Estimated by a model fitted to DFT

We ran surrogate r²SCAN+rVV10 on Fm-3m NdTe(100) on Pnma GeS(100) (remark: this method failed a lab check: work of separation) and found that its ideal work of separation (W_sep) is 0.7 J/m².

When LaGa2(10-11) [P6/mmm] on a Rh2S3(100) [Pbcn] substrate is calculated with surrogate r²SCAN+rVV10 (remark: this method failed a lab check: work of separation), the ideal work of separation (W_sep) is 2 J/m².

When Ru(10-10) [P63/mmc] on a Cu2O(110) [Pn-3m] substrate is calculated with surrogate r²SCAN+rVV10 (remark: this method failed a lab check: work of separation), the ideal work of separation (W_sep) is 2.8 J/m².

When Rh(001) on a cubic perovskite-type KTaO3(110) substrate is calculated with surrogate r²SCAN+rVV10 (remark: this method failed a lab check: a work of adhesion's change between two substrates), the separation work is 1.3 J/m².

We ran surrogate r²SCAN+rVV10 on R-3m Ti8C5(0001) on P213 CoSi(100) and found that its ideal work of separation (W_sep) is 4.6 J/m².

When Ag2O3(010) [Fdd2] on a SnSe(100) [Pnma] substrate is calculated with surrogate r²SCAN+rVV10, the ideal work of separation (W_sep) is 2.6 J/m².

When Li(100) [Im-3m] on a RbSmO2(10-11) [R-3m] substrate is calculated with surrogate r²SCAN+rVV10 (remark: this method failed a lab check: work of separation), the ideal work of separation (W_sep) is 0.6 J/m².

When TaC(100) [Fm-3m] on an AgI(110) [F-43m] substrate is calculated with surrogate r²SCAN+rVV10 (remark: this method failed a lab check: work of separation), the ideal work of separation (W_sep) is 0.7 J/m².

We ran surrogate r²SCAN+rVV10 on BiNbO4(110) [Pnna] on a Rb2O(110) [Fm-3m] substrate and found that its ideal work of separation (W_sep) is 1.5 J/m².

When Hf3AlN(001) [Cmcm] on a TiB2(10-11) [P6/mmm] substrate is calculated with surrogate r²SCAN+rVV10, the ideal work of separation (W_sep) is 3.7 J/m².

When Ni3B(011) [Pnma] on a ZnS(100) [F-43m] substrate is calculated with surrogate r²SCAN+rVV10 (remark: this method failed a lab check: work of separation), the ideal work of separation (W_sep) is 2.2 J/m².

We ran surrogate r²SCAN+rVV10 on As2Te3(100) [C2/m] on a SnF4(001) [I4/mmm] substrate and found that its ideal work of separation (W_sep) is 0.2 J/m².

When Fm-3m Ir(110) on Fdd2 Sr3As4(010) is calculated with surrogate r²SCAN+rVV10 (remark: this method failed a lab check: work of separation), the ideal work of separation (W_sep) is 2.7 J/m².

We ran surrogate r²SCAN+rVV10 on Pm-3m PrMg(110) on Fd-3m La2Hf2O7(110) (remark: this method failed a lab check: work of separation) and found that its ideal work of separation (W_sep) is 0.9 J/m².

We ran surrogate r²SCAN+rVV10 on LaCd(110) [Pm-3m] on a Na(110) [Im-3m] substrate and found that its ideal work of separation (W_sep) is 0.8 J/m².

When LiO(10-10) [P63/mmc] on a BaMg2As2(0001) [P-3m1] substrate is calculated with surrogate r²SCAN+rVV10, the ideal work of separation (W_sep) is 0.8 J/m².